ML estimates for possibly hypothetical materials (not simulated directly):

We ran ML-r²SCAN+rVV10 on the (011) surface of Ca24Zn12Ga2CuAg2 (space group P1) and found that its surface formation energy is 0.73 J/m2.
We ran ML-r²SCAN+rVV10 on tetragonal MgTl2Se2Br2 (space group P42/m) and found that its bulk modulus K is 22.9 GPa.
When tetragonal Li2In11Te9Pb2 (space group I-4m2) is calculated with ML-r²SCAN+rVV10, the formation energy from the elements is -0.42 eV/atom.
We ran ML-r²SCAN+U+rVV10 on Mn2HgBr3F3 (space group P212121) and found that its bulk modulus K is 38.7 GPa.
When Ga dissolved in Co (hcp) at 500 K is calculated with ML-DFT (r2SCAN), the ΔG_seg (bulk → GB) is -0.17 eV.
When amorphous H32C29N19Si20 at 2.054 g/cm³ is calculated with ML-DFT (r2SCAN) (remark: a learned potential made the glass), the low-frequency dielectric constant is 5.99.
We ran ML-r²SCAN+rVV10 on P63/mmc Co(0001) on Pnma SrGd2O4(100) (remark: this method failed a lab check) and found that its W_sep is 0.98 J/m2.
We ran ML-r²SCAN+rVV10 on a (0001) slab of rhombohedral lithium metaborate (LiBO2) (space group R-3m) and found that its IP is 5.61 eV.